Estimates for ideal, clean interfaces

cubic LaSn3(110) on a tetragonal Nb3Si(100) substrate
functional: estimated r2SCAN+rVV10
work of separation (WoS): 2.72 J/m^2

P63mc BeO(11-20) on F-43m ScNiBi(110)
functional: estimated r2SCAN+rVV10
work of separation (WoS): 0.54 J/m^2

P63/mmc Ho(10-10) on Pnma GaO2H(100)
functional: estimated r2SCAN+rVV10
remark: this method failed a lab check: work of separation
work of separation (WoS): 2.52 J/m^2

tetragonal Ta3B2(100) on an orthorhombic ZrPtGe(001) substrate
functional: estimated r2SCAN+rVV10
work of separation (WoS): 3.7 J/m^2

cubic LaS(100) on a cubic Ca3SnO(100) substrate
functional: estimated r2SCAN+rVV10
remark: this method failed a lab check: work of separation
work of separation (WoS): 0.82 J/m^2

P4/mmm FePt(101) on I-42m V3S(110)
functional: estimated r2SCAN+rVV10
work of separation (WoS): 3.66 J/m^2

Ga(010)/polar orthorhombic hafnia-type HfO2(100) interface
functional: estimated r2SCAN+rVV10
remark: this method failed a lab check: a work of adhesion's change between two substrates
interfacial cleavage energy: 0.92 J/m^2

Ca(001)/Si-terminated CoSi(111) interface
functional: estimated r2SCAN+rVV10
remark: this method has passed no lab check, and failed one on pairs that react
interfacial cleavage energy: 2.67 J/m^2

NaTl-type LiGa(111) on an orthorhombic MgGeN2(010) substrate
functional: estimated r2SCAN+rVV10
remark: this method failed a lab check: work of separation
work of separation (WoS): 1.45 J/m^2

Ca(111)/TiC(110) interface
functional: estimated r2SCAN+rVV10
remark: this method has passed no lab check, and failed one on pairs that react
interfacial cleavage energy: 2.96 J/m^2

hexagonal Zr5Al3C(10-10) on a hexagonal InGaO3(0001) substrate
functional: estimated r2SCAN+rVV10
remark: this method failed a lab check: work of separation
work of separation (WoS): 3.06 J/m^2

fluorite-type NiSi2(111) on a pyrite-type PdSb2(100) substrate
functional: estimated r2SCAN+rVV10
work of separation (WoS): 1.34 J/m^2

tetragonal Ta2B(001) on a tetragonal AgLaOS(102) substrate
functional: estimated r2SCAN+rVV10
remark: this method failed a lab check: work of separation
work of separation (WoS): 2.28 J/m^2

Fm-3m SrCl2(111) on R-3m YOF(0001)
functional: estimated r2SCAN+rVV10
work of separation (WoS): 0.31 J/m^2

orthorhombic ZrGe2(010) on an orthorhombic BaCO3(001) substrate
functional: estimated r2SCAN+rVV10
remark: this method failed a lab check: work of separation
work of separation (WoS): 0.32 J/m^2

cubic YSe(100) on a tetragonal CdAs2(100) substrate
functional: estimated r2SCAN+rVV10
remark: this method failed a lab check: work of separation
work of separation (WoS): 1.2 J/m^2

tetragonal CuAu(001) on a NiAs-type RhTe(10-10) substrate
functional: estimated r2SCAN+rVV10
work of separation (WoS): 1.93 J/m^2

hexagonal Ti3Se4(10-10) on a L21 Co2FeAl(111) substrate
functional: estimated r2SCAN+rVV10
work of separation (WoS): 2.54 J/m^2

Co(0001) on TaSi2(11−21) (C40 structure)
functional: estimated r2SCAN+rVV10
remark: this method has passed no lab check, and failed one on pairs that react
interfacial cleavage energy: 4.22 J/m^2

P-AuBr(001) on a tetragonal InGaP2(112) [zincblende (110)] substrate
functional: estimated r2SCAN+rVV10
work of separation (WoS): 0.24 J/m^2

P-31m Ta2N(10-10) on P3221 SiO2(10-10)
functional: estimated r2SCAN+rVV10
remark: this method failed a lab check: work of separation
work of separation (WoS): 3.76 J/m^2

tetragonal CoPt(100) on a tetragonal MgH2(110) substrate
functional: estimated r2SCAN+rVV10
remark: this method failed a lab check: work of separation
work of separation (WoS): 2.47 J/m^2

MAX-phase V2GaC(0001) on a hexagonal Ru(10-11) substrate
functional: estimated r2SCAN+rVV10
work of separation (WoS): 6.29 J/m^2

orthorhombic Pd3S(001) on a pyrochlore Ca2Nb2O7(110) substrate
functional: estimated r2SCAN+rVV10
remark: this method failed a lab check: work of separation
work of separation (WoS): 0.64 J/m^2

orthorhombic Cu3Ge(100) on a β-CdUO4(010) substrate
functional: estimated r2SCAN+rVV10
remark: this method failed a lab check: work of separation
work of separation (WoS): 0.89 J/m^2

L12 Ni3Si(110) on a cubic CdS(110) substrate
functional: estimated r2SCAN+rVV10
remark: this method failed a lab check: work of separation
work of separation (WoS): 2.12 J/m^2

tetragonal Fe2B(101) on a trigonal HfTe2(0001) substrate
functional: estimated r2SCAN+rVV10
work of separation (WoS): 0.93 J/m^2

orthorhombic P2O5(100) on a rhombohedral SrZrN2(10-14) substrate
functional: estimated r2SCAN+rVV10
work of separation (WoS): 0.63 J/m^2

orthorhombic Cr3C2(001) on a SiC(100) (F-43m) substrate
functional: estimated r2SCAN+rVV10
remark: this method failed a lab check: work of separation
work of separation (WoS): 5.37 J/m^2

tetragonal CuAu(110) on a CsCl-type TbZn(110) substrate
functional: estimated r2SCAN+rVV10
work of separation (WoS): 2.88 J/m^2

cubic ScSe(100) on an orthorhombic Ru2Si(001) substrate
functional: estimated r2SCAN+rVV10
work of separation (WoS): 2.56 J/m^2

I4/mmm CaO2(001) on Fm-3m CsF(100)
functional: estimated r2SCAN+rVV10
work of separation (WoS): 0.36 J/m^2